Estimated by a model fitted to DFT

compound; functional; remark; work of separation [J m⁻²]
Ibam V6Si5(110) on Pnma PdGe(011); ML-estimated r2SCAN+rVV10; -; 2.6
Pnma Co2Si(100) on Cmcm TiSi2(021); ML-estimated r2SCAN+rVV10; -; 4.87
Cmcm ZrTe5(010) on P41212 Ti5Si4(100); ML-estimated r2SCAN+rVV10; -; 1.42
Cmmm Nb5B6(010) on Pm-3n Nb3Pt(100); ML-estimated r2SCAN+rVV10; -; 4.75
tetragonal NbIr(101)/SiO2(001) (I-42d); ML-estimated r2SCAN+rVV10; this method failed a lab check: work of separation; 2.73
film of CuAu(101) on BaF2(111); ML-estimated r2SCAN+rVV10; this method failed a lab check: a work of adhesion's change between two substrates; 0.47
Pa-3 RuSe2(100) on P-4m2 AlInAs2(100) [zincblende (110)]; ML-estimated r2SCAN+rVV10; -; 1.15
Pm-3n V3Ge(111) on P63/mmc Os(0001); ML-estimated r2SCAN+rVV10; -; 5.28